Machine-learning estimates, not calculations

According to estimated r²SCAN+rVV10, Na(110) on an YAlO3(100) substrate (remark: this method failed a lab check: a work of adhesion's change between two substrates) has an ideal work of separation (W_sep) of 0.7 J/m2.

According to estimated r²SCAN+rVV10, a L10 NbIr(101)/rhombohedral GaBO3(10-11) stack (remark: this method failed a lab check: work of separation) has a separation work of 2 J/m2.

At the estimated r²SCAN+rVV10 level, a tetragonal TaMoN(001)/monoclinic MgWO4(010) stack (remark: this method failed a lab check: work of separation) shows a separation work of 1 J/m2.

According to estimated r²SCAN+rVV10, Pn-3m SiC2N4(100) on Fm-3m BaS(100) has a separation work of 0.8 J/m2.

At the estimated r²SCAN+rVV10 level, a cubic AuZn(110)/hexagonal Re(10-10) stack shows a separation work of 3.4 J/m2.

According to estimated r²SCAN+rVV10, W(110) on a PtSi(011) substrate (remark: this method has passed no lab check, and failed one on pairs that react) has an ideal work of separation (W_sep) of 3.8 J/m2.

According to estimated r²SCAN+rVV10, a fcc Cu(100)/hexagonal Be(0001) stack has a separation work of 3.4 J/m2.

According to estimated r²SCAN+rVV10, a Td-WTe2(001)/cubic CoGa(110) stack has a separation work of 0.7 J/m2.

According to estimated r²SCAN+rVV10, Fm-3m Au(100) on Fddd Ag2SO4(111) (remark: this method failed a lab check: work of separation) has a separation work of 1.2 J/m2.

According to estimated r²SCAN+rVV10, a cubic PtAl(100)/tetragonal TiAl(101) stack has a separation work of 3.5 J/m2.

According to estimated r²SCAN+rVV10, an antifluorite Ir2P(100)/hexagonal WS2(0001) stack (remark: this method failed a lab check: work of separation) has a separation work of 1.7 J/m2.

At the estimated r²SCAN+rVV10 level, an α-MoB(001)/tetragonal ZrSiS(001) stack shows a separation work of 1 J/m2.

According to estimated r²SCAN+rVV10, a tetragonal CoGa3(100)/cubic CdTe(110) stack (remark: this method failed a lab check: work of separation) has a separation work of 0.9 J/m2.

At the estimated r²SCAN+rVV10 level, a cubic TaIr3(110)/cubic ZrRu(100) stack shows a separation work of 5.4 J/m2.

According to estimated r²SCAN+rVV10, I4/mcm CuAl2(110) on P63/mmc Zn(0001) has a separation work of 1.6 J/m2.

According to estimated r²SCAN+rVV10, P6/mmm VB2(10-12) on I4/mcm Ta2Si(101) has a separation work of 4.5 J/m2.

According to estimated r²SCAN+rVV10, a hexagonal MoTe2(0001)/half-Heusler LiZnN(110) stack has a separation work of 0.4 J/m2.

According to estimated r²SCAN+rVV10, a bcc Nb(110)/tetragonal Ba2ZrO4(001) stack (remark: this method failed a lab check: work of separation) has a separation work of 1 J/m2.

According to estimated r²SCAN+rVV10, Pmmn CuTe(001) on Pm-3m SrTiO3(110) (remark: this method failed a lab check: work of separation) has a separation work of 0.3 J/m2.

According to estimated r²SCAN+rVV10, a monoclinic Ta2O5(100)/palmierite-type Sr3V2O8(0001) stack has a separation work of 0.9 J/m2.

According to estimated r²SCAN+rVV10, a CsCl-type SmRh(110)/cubic NiMnSb(110) stack has a separation work of 2.6 J/m2.

At the estimated r²SCAN+rVV10 level, a 4H SiC(11-20)/tetragonal TlAlF4(001) stack shows a separation work of 0.5 J/m2.

According to estimated r²SCAN+rVV10, a fcc Au(100)/monoclinic Pb2O3(10-2) stack (remark: this method failed a lab check: work of separation) has a separation work of 0.9 J/m2.

At the estimated r²SCAN+rVV10 level, a hexagonal LiPd(0001)/layered antiperovskite Na4OI2(001) stack (remark: this method failed a lab check: work of separation) shows a separation work of 0.5 J/m2.